Machine-learning estimates, not calculations

compound; method; ideal work of separation [J m-2]
Sb(0001) (R3̄m) grown on Hf₃Te₂(001) (I4/mmm); ML-r2SCAN+rVV10; 0.32